Rough figures, taken from calculations and perturbed at random

formula; symmetry; case; theory; remark; migration barrier along [0 0 1] [eV]
HfO₂ (hafnium oxide); Pca2₁; iron interstitial migration, polar orthorhombic, triply positive, unpaired electrons: 1; approximate DFT-r2SCAN; "If the spin changes on the way, to 5 unpaired electrons, the barrier in r2SCAN could be as low as 2.20 eV; If the spin changes on the way, to 5 unpaired electrons, the barrier in HSE06 could be as low as 2.04 eV; If the spin changes on the way, to 3 unpaired electrons, the barrier in r2SCAN in the smaller cell could be as low as 2.30 eV"; 2.74